{"compound": "LaS", "space_group": "Fm-3m", "system": "(110) surface", "method": "ML-r²SCAN+rVV10", "surface energy [J m⁻²]": 1.23}
{"compound": "Cs2SbBr5", "space_group": "C2", "system": "(100) surface", "method": "ML-r²SCAN+rVV10", "surface energy [J m⁻²]": 0.17}